Machine-learning estimates, not calculations

When Sb on Co moving with a neighbouring V_Co in CoSi2 [Fm-3m] (fluorite-type) is calculated with estimated r2SCAN, the rate-limiting migration barrier is 2.97 eV.
When a nearest-neighbor pair of substitutional La on the Hf sublattice and a F_O substitution in monoclinic HfO2 [P21/c] is calculated with ML-estimated HSE06, the binding energy (positive if they attract) (F_O(+1) + La_Hf(-1) → F_O–La_Hf(0)) is 0.56 eV.
We ran ML-estimated HSE06 on Re on Si's site next to W on Si's site in orthorhombic Si2N2O and found that its stabilization energy of the pair in Re_Si(+1) + W_Si(+2) → Re_Si–W_Si(+3) is -1.09 eV.
When Cu_int in charge state +3 in TiO2 (rutile) is calculated with surrogate r2SCAN, the diffusion barrier is 0.43 eV.
When a B_Si substitution next to S on the Si site in silicon is calculated with estimated HSE06 (remark: shallow levels aren't counted), the transition level for +1/0 relative to the VBM is 0.84 eV.
We ran ML-predicted HSE06 on Al substituting for Zr next to substitutional In on the Zr sublattice in m-ZrO2 (remark: shallow levels aren't counted) and found that its ε(+1/0) measured down from the conduction band edge is 4.74 eV.
We ran estimated HSE06 on the C_i defect immediately neighbouring an extra Ni atom between lattice sites in θ-Al2O3 and found that its binding energy (positive if they attract) (C_i(-2) + Ni_i(0) → C_i–Ni_i(-2)) is 1.16 eV.
We ran ML-estimated HSE06 on a nearest-neighbor pair of an O vacancy and Be at an In site in bixbyite In2O3 [Ia-3] and found that its binding energy of the pair in charge state +2 is 1.12 eV.
We ran estimated HSE06 on a complex of a N atom occupying an O site and a Ta atom occupying a La site in hexagonal La2O3 [P-3m1] (remark: shallow levels aren't counted) and found that its +7/+6 thermodynamic level below the CBM is 4.32 eV.
When the nearest-neighbour pair of the Cl interstitial and one Fe atom in an interstitial position in quartz-type GeO2 is calculated with estimated HSE06 (remark: shallow levels aren't counted), the thermodynamic charge transition level (0/-1) from the valence band is 4.71 eV.
We ran estimated HSE06 on Li at a Ga site paired with interstitial Ga in monoclinic Ga2O3 (remark: shallow levels aren't counted) and found that its transition level above valence band (+2/+1) is 0.72 eV.
When a single S atom replacing N immediately neighbouring one Y atom in place of a host Al atom in wurtzite AlN is calculated with estimated HSE06, the binding energy (positive if they attract) (S_N(+1) + Y_Al(0) → S_N–Y_Al(+1)) is -0.08 eV.
We ran ML-HSE06 on substitutional Ca on the Zn sublattice next to a Cl_i interstitial in zinc-blende ZnS and found that its binding energy for all-neutral constituents is 0.39 eV.
We ran estimated HSE06 on a nearest-neighbor pair of the phosphorus vacancy and lanthanum at an indium site in zinc-blende InP and found that its binding energy for E_F pinned at the valence band's top is 0.26 eV.
When N on the As site paired with a As vacancy with charge +1 in AlAs [F-43m] (zinc-blende) is calculated with estimated HSE06, the energy barrier for diffusion (excluding formation) is 2.74 eV.
When the nearest-neighbour configuration of one N atom in place of a host O atom and a single Ag atom replacing Mg in MgO [Fm-3m] is calculated with surrogate HSE06, the binding energy of the pair in charge state 0 is 0.76 eV.